{"compound": "SrHgAs5O10", "space_group": "Cm", "system": "As on Hg's site", "method": "ML-HSE06", "remark": "further charges may be stable", "ε(0/-) − Ev [eV]": 2.3}
{"compound": "a-Si–Mg–O (31.7 at.% Si, 2.4 at.% Mg and 65.9 at.% O)", "method": "ML-HSE06", "remark": "a learned potential made the glass", "predicted Eg (with band tails) [eV]": 6.0}
{"compound": "amorphous As74Se26", "method": "ML-r2SCAN+D3", "remark": "a learned potential made the glass", "ΔEf [eV atom⁻¹]": 0.1}
{"compound": "interface of CdS with In0.3125Al0.6875As0.75P0.25 grown on In0.75Al0.25As(001)", "method": "ML-HSE06 with spin–orbit coupling", "remark": "this method failed a lab check", "valence band lineup (CdS measured from In0.3125Al0.6875As0.75P0.25) [eV]": -1.1}
{"compound": "CuIn2Ga3", "space_group": "#15", "method": "ML-r²SCAN", "intraband plasma frequency [eV]": 6.8}
{"compound": "Ca2Mg(BO3)2", "space_group": "#166", "system": "Sc on the Ca site (ScCa), in the growth that favours it most", "method": "ML-r2SCAN with HSE06 band edges", "remark": "further charges may be stable", "midgap formation energy [eV]": 0.5}
{"compound": "Zn2InAsN4", "space_group": "Pmn21", "method": "ML-r²SCAN", "r2SCAN-calculated ε_inf": 6.0}
{"compound": "Y(0001) in contact with rutile-structured MgF2(110)", "method": "ML-r2SCAN+rVV10 with HSE06 band edges", "barrier height ΦBn [eV]": 1.9}
{"compound": "NaAlTe2", "space_group": "#152", "method": "ML-r2SCAN and r2SCAN+rVV10", "low-frequency dielectric constant": 10}
{"compound": "Sr5LaGaHf3Ge2O18", "space_group": "#5", "method": "ML-r²SCAN", "ion-clamped dielectric constant": 4.1}
{"compound": "NaH2NbO4·2H2O", "space_group": "P212121", "method": "ML-r²SCAN", "bulk modulus K [GPa]": 34}
{"compound": "Al2BiSb", "space_group": "#166", "method": "ML-r2SCAN+rVV10", "intraband plasma frequency [eV]": 3.5}